Properties predicted by machine learning:

trigonal RbErTa6Br18 in P-31c / ML-r2SCAN+rVV10 / hole mass 5 m_e
junction between Cd0.75Zn0.25S and Ge, coherently strained to (001)-oriented GaP / ML-HSE06 + spin-orbit coupling (remark: this method failed a lab check) / hole barrier from the first layer into the second -2.0 eV
orthorhombic Pb6CdMoO10 in C2221 / ML-r2SCAN / electron effective mass 1.3 m_e
BeCdSe2 in P3m1 / ML-r2SCAN+rVV10 (remark: without LO-TO splitting) / highest zone-center phonon 489 cm-1